formula  space group  theory  stiffness coefficient c33 [GPa]
monoclinic Cr2MgP2Rh10  #14  ML-r²SCAN+U  315
orthorhombic CaSc2Te4  #62  ML-r²SCAN+rVV10  84
LaMg2Au2Ga2  R-3m  ML-DFT (r2SCAN)  106
monoclinic Cs2N2Pb  #12  ML-DFT (r2SCAN)  42
rhombohedral Li8Pb3  #166  ML-DFT (r2SCAN)  80
orthorhombic CZnZr2  #63  ML-DFT (r2SCAN)  249
orthorhombic AsF36K3P2Xe9  #19  ML-r²SCAN+rVV10  20
monoclinic NiO4S  #6  ML-r²SCAN+U  123
monoclinic Ge2Ho2Ni  #12  ML-DFT (r2SCAN)  186
tetragonal Mg3N4SrTi  #88  ML-DFT (r2SCAN)  198
tetragonal Cu3GeLi4Rb2Se12Sn2  #82  ML-DFT (r2SCAN)  45
tetragonal Al2P2Rh5  #123  ML-DFT (r2SCAN)  301
YTb2Cu  Cmcm  ML-DFT (r2SCAN)  77
orthorhombic InPd5Y2  #58  ML-DFT (r2SCAN)  166
monoclinic As2Ca4CsNaSi  #10  ML-DFT (r2SCAN)  37
CaCuNi8Pt3Rh3  Amm2  ML-DFT (r2SCAN)  287
ScMgGa2  P4/mmm  ML-DFT (r2SCAN)  142
orthorhombic Al5FeOs6  #71  ML-DFT (r2SCAN)  433
rhombohedral CoInO5Y  #166  ML-DFT (r2SCAN)  239
monoclinic BiGe2S8  #12  ML-DFT (r2SCAN)  34
monoclinic LiTe5Y6  #12  ML-r²SCAN+rVV10  86
tetragonal CaSi3Y2  #123  ML-DFT (r2SCAN)  136
tetragonal CaNTi  #123  ML-DFT (r2SCAN)  137
Ca3IrAl3As2  P-62m  ML-DFT (r2SCAN)  153
NdMn4Al8  I4/mmm  ML-DFT (r2SCAN)  194
triclinic AlO6Ti2V  #1  ML-r²SCAN+U  325
ZnIr3  P63/mmc  ML-DFT (r2SCAN)  467
tetragonal Ga2O4Sr  #97  ML-DFT (r2SCAN)  207
triclinic BLa3Te6  #2  ML-DFT (r2SCAN)  54
Co2Ni2Zn  I4/mmm  ML-DFT (r2SCAN)  240
tetragonal P2Se6Zr  #84  ML-r²SCAN+rVV10  63
monoclinic MnSe4SrY  #11  ML-r²SCAN+rVV10  72